KSr2LiS4 (Cmcm) | ML-DFT-HSE06 | refractive index: 1.97
YAg2Ti2NbO9 (Fmmm) | ML-r2SCANh, of the electrons alone, at long wavelengths | refractive index: 2.40
CdMgRbSiSe4 (I-4, #82) | ML-r2SCAN, of the electrons alone, at long wavelengths | refractive index: 2.25
YHo3O6 (R-3, #148) | ML-HSE06, of the electrons alone, at long wavelengths | refractive index: 1.88
TlSbF4 (P21/c) | ML-DFT-HSE06 | refractive index: 1.73
SnAl4O7 (Pmn2_1, #31) | ML-DFT-HSE06 | refractive index: 1.72
ZnKPO4 (Pna2_1, #33) | ML-DFT-HSE06 | refractive index: 1.545
Ba4SI6 (P6_3mc, #186) | ML-DFT-HSE06 | refractive index: 1.93